ML-hybrid DFT (HSE06) gives Ti7AlS16 in R-3 an estimated band gap of 0.0 eV.

ML-DFT (r2SCAN) gives Te and Bi on each other's sites in TeBi5P in P4/mmm (charge: 0) an energy to exchange two nearby atoms of 0.3 eV.

an ML model of a dielectric-dependent hybrid + SOC predicts that the interface of β-In0.5Al1.5O3 with β-Al1.25In0.25Ga0.5O3 on β-In0.25Ga1.75O3(−201) (remark: this method failed a lab check) has a hole barrier from the first layer into the second of 0.0 eV.

ML-r²SCAN+rVV10 predicts that the NiSi (001) [Pnma]/RuAl (111) [Pm-3m] interface (remark: this method failed a lab check) has a work of separation of 5.1 J/m².

ML-DFT (r2SCAN) gives BaLa3Zr2Zn6 in Cmmm a plasma frequency of 2.7 eV.

ML-DFT (r2SCAN) gives the (0001) face of AlTi2N in P63/mmc, #194 an adsorption energy of F by r2SCAN of -3.1 eV.

ML-r²SCAN+rVV10 with HSE06 band edges gives Sr-terminated SrSnO3 (010) (orthorhombic perovskite type) with a Cr (110) overlayer an electron barrier of 0.0 eV.

ML-r²SCAN+rVV10 with HSE06 band edges predicts that MoS2 (0001) [R3m] on 6H SiC (0001)B has a valence offset (film less substrate) of 0.2 eV.